Machine-learning estimates:

MnVCuPd7Ru4 [Cmmm, No. 65]
functional: ML-r2SCAN
hyperbolic spectral bandwidth Δ(ħω): 0.000 eV

Ba3Ca2Ga [P-3m1, No. 164]
functional: ML-r2SCAN
hyperbolic spectral bandwidth Δ(ħω): 0.000 eV

SrRh4C2 [Cmmm, No. 65]
functional: ML-r2SCAN
hyperbolic spectral bandwidth Δ(ħω): 0.000 eV

Ti8Cu3Mg [P4/mmm, No. 123]
functional: ML-r2SCAN
hyperbolic spectral bandwidth Δ(ħω): 0.000 eV

SrY2MgNi [P4/mmm, No. 123]
functional: ML-r2SCAN
hyperbolic spectral bandwidth Δ(ħω): 0.000 eV

TiTaN2 [P63/mmc, No. 194]
functional: ML-r2SCAN
hyperbolic spectral bandwidth Δ(ħω): 0.000 eV

Ca2Gd3Ge [Cmm2]
functional: ML-r2SCAN
hyperbolic spectral bandwidth Δ(ħω): 0.000 eV

LuIn2 [P63/mmc, No. 194]
functional: ML-r2SCAN
hyperbolic spectral bandwidth Δ(ħω): 0.000 eV

ordered Ba0.75Sr0.25Al2 [R3m, No. 160]
functional: ML-r2SCAN
hyperbolic spectral bandwidth Δ(ħω): 0.000 eV

KEuS2 [R-3m]
functional: ML-r2SCAN
hyperbolic spectral bandwidth Δ(ħω): 0.139 eV

AlTi3 [P4/mmm]
functional: ML-r2SCAN
hyperbolic spectral bandwidth Δ(ħω): 0.000 eV

SrAu4 [C2/m, No. 12]
functional: ML-r2SCAN
hyperbolic spectral bandwidth Δ(ħω): 0.000 eV

COW4 [Cmmm]
functional: ML-r2SCAN
hyperbolic spectral bandwidth Δ(ħω): 0.001 eV

Sc3O2V [Immm, No. 71]
functional: ML-r2SCAN
hyperbolic spectral bandwidth Δ(ħω): 0.000 eV

VW3Ti2 [Cmmm]
functional: ML-r2SCAN
hyperbolic spectral bandwidth Δ(ħω): 0.000 eV

Cu8RhGe2 [Pmn21, No. 31]
functional: ML-r2SCAN
hyperbolic spectral bandwidth Δ(ħω): 0.000 eV

AlZn16Pd8Au7 [R-3m, No. 166]
functional: ML-r2SCAN
hyperbolic spectral bandwidth Δ(ħω): 0.000 eV

Zr2Zn9Au [P4/mmm, No. 123]
functional: ML-r2SCAN
hyperbolic spectral bandwidth Δ(ħω): 0.000 eV

Ti2Ru6Y [C2/m]
functional: ML-r2SCAN
hyperbolic spectral bandwidth Δ(ħω): 0.000 eV

La2MgAl3P4 [P-4m2, No. 115]
functional: ML-r2SCAN
hyperbolic spectral bandwidth Δ(ħω): 0.068 eV

Sc2O2Zn15 [R-3m]
functional: ML-r2SCAN
hyperbolic spectral bandwidth Δ(ħω): 0.000 eV

ZrGaSn2 [P4/mmm, No. 123]
functional: ML-r2SCAN
hyperbolic spectral bandwidth Δ(ħω): 0.000 eV

Ca8PdAu4 [R-3m, No. 166]
functional: ML-r2SCAN
hyperbolic spectral bandwidth Δ(ħω): 0.000 eV

LaYP [P4/nmm, No. 129]
functional: ML-r2SCAN+rVV10
hyperbolic spectral bandwidth Δ(ħω): 0.000 eV